Machine-learning estimates, not calculations

With ML-estimated r2SCAN+rVV10, we obtain for the cubic CoSi(110)/chalcopyrite-type ZnSnSb2(110) interface (remark: this method failed a lab check: work of separation) an ideal work of separation (W_sep) of 1.49 J m-2. Calculations on the tetragonal Zr9S2(001)/tetragonal Ca2ZnN2(001) interface with ML-estimated r2SCAN+rVV10 (remark: this method failed a lab check: work of separation) yield an ideal work of separation (W_sep) of 2.03 J m-2.